Machine-learning estimates, not calculations

Within ML-predicted HSE06, the Ba-on-Mg substitution in the first coordination shell of one Li atom in place of a host Mg atom in MgO (space group Fm-3m) (remark: shallow levels aren't counted) is found to have a +2/+1 thermodynamic level (from VBM) of 0.08 eV. The V_Ge defect directly beside a single Zn atom replacing Ge in diamond-cubic Ge (space group Fd-3m) was studied in estimated HSE06 (remark: shallow levels aren't counted), where its energy of the 0/-1 transition above the valence band top equals 0.06 eV.